compound, method, remark, modulus of elasticity [GPa]
"melt-quenched amorphous Ge–P–Se (31 at.% Ge, 5 at.% P and 64 at.% Se)", ML-r2SCAN+rVV10, a learned potential made the glass, 16
melt-quenched amorphous ZnGeAlOx (Zn:Ge:Al = 81:11:8), ML-r2SCAN+rVV10, a learned potential made the glass, 89
amorphous Cu50La42Si8 oxide, ML-r2SCAN+rVV10, a learned potential made the glass, 76
amorphous Al41Y33Ca26 oxide, ML-r2SCAN+rVV10, a learned potential made the glass, 103
amorphous Mg41Te40In19, ML-r2SCAN+rVV10, a learned potential made the glass, 38
"melt-quenched amorphous Si-Al-La-O-N (cation ratio Si:Al:La = 49:27:24, N/(N+O) = 0.42)", ML-r2SCAN+rVV10, a learned potential made the glass, 124
melt-quenched amorphous AlBGeTiOx (Al:B:Ge:Ti = 51:30:13:6), ML-r2SCAN+rVV10, a learned potential made the glass, 101
"melt-quenched amorphous In–Se–S (6 at.% In, 20 at.% Se and 74 at.% S)", ML-r2SCAN+rVV10, a learned potential made the glass, 12
"melt-quenched amorphous P–N–H (67 at.% P, 28 at.% N and 5 at.% H, ρ = 2.889 g/cm³)", ML-r2SCAN+rVV10, a learned potential made the glass, 174
melt-quenched amorphous AlTaGeOx (Al:Ta:Ge = 57:41:2), ML-r2SCAN+rVV10, a learned potential made the glass, 118
melt-quenched amorphous ZnGeInSnOx (Zn:Ge:In:Sn = 76:11:10:3), ML-r2SCAN+rVV10, a learned potential made the glass, 93
amorphous Ru51Pb27Hf13Sn9 oxide, ML-r2SCAN+rVV10, a learned potential made the glass, 62